Estimates, from a fitted model

Columns: ML-estimated fundamental band gap [eV]; ML-estimated thermal conductivity [W/(m K)]; ML-estimated volume per atom [Å³]; ML-estimated modulus of rigidity [GPa]; ML-estimated Vickers hardness H_V [GPa]
Cu2Si0.04Ge0.96Se4 0.76 1.35 22.1 17.4 2.2
Na2Mg3(GeS4)2 3.33 1.65 21.9 19.6 2.5
CuFe0.08Bi0.92SeO 0.79 0.87 17.31 31.5 1.6
MgCd2BaTe4 1.87 0.60 33.3 15.7 1.3
CsDyZn0.98Hg0.02S3 3.24 1.08 26.8 19.4 2.3
TiCo0.47Ni0.53O3 (titanium cobalt nickel oxide) 2.27 3.61 10.25 76 7.5
Ta2Sn0.6Ir0.4O7 (tantalum tin iridium oxide) 2.51 2.73 12.04 80 10
KYSe2 (potassium yttrium selenide) 3.27 3.20 28.6 24.9 1.6
I0.95Sn0.05 1.10 0.60 44.4 4.82 0.53
LaScSe3 (lanthanum scandium selenide) (Pna2_1, orthorhombic) 1.41 1.22 25.1 31.9 2.7
SrBi2Ti3O10 (C222) 3.33 1.30 12.46 65 5.8
Zn0.6Hg0.4Se (zinc mercury selenide) 1.00 1.08 24.8 21.9 1.0
Na3GaSb2 (sodium gallium antimonide) 0.83 1.31 28.4 11.9 2.0
Y3AsS3 1.65 2.64 24.0 39.2 4.3
Cd0.01Mg1.99Si 0.83 6.5 21.4 47.4 5.2
C7Cl11 4.98 2.14 21.8 4.54 0.8
Pb0.95Sr0.05GeTeO6 (P312) 3.76 3.70 13.51 50 5.7
LiCoBO3 (P-6, hexagonal) 3.55 3.83 9.46 47.7 6.5
Ag5LaSe4 (P21/m) 0.88 0.326 22.9 18.3 0.8
Ga1.86Cu0.14Se2.8 1.96 2.16 24.4 22.6 3.4
Ba3Ag2(GeSe4)2 1.90 0.486 27.9 18.6 2.0
ScSeI 2.19 2.75 30.4 16.1 1.7
Rb2HfCl6 (rubidium hafnium chloride) 5.25 0.88 29.1 8.0 0.79
Ce2P6O19 3.91 3.68 14.28 27.1 6.4
ZnW0.16Mo0.84O4 (zinc tungsten molybdenum oxide) 3.58 2.11 13.77 32.7 4.8
Ba2GeB2O7 5.26 2.73 13.12 45.4 6.6
Ce0.25O2Zr0.75 3.54 3.96 12.06 77 10
Ba3Bi1.4925Sb0.4975Se0.0098S0.0002 0.43 0.67 43.4 14.7 1.3
Y0.5Dy1.5Cr3O12 (yttrium dysprosium chromium oxide) 2.47 2.84 15.00 27.0 4.4
Si0.0048Al0.1152Ga0.38In0.5P 2.04 7.9 22.7 40.8 6.1
Tl0.9In0.92Sn0.08Se2 (thallium indium tin selenide) 1.59 0.466 28.0 13.9 1.1
Be0.2Zn0.8O (beryllium zinc oxide) 3.88 13.7 10.84 56 6.4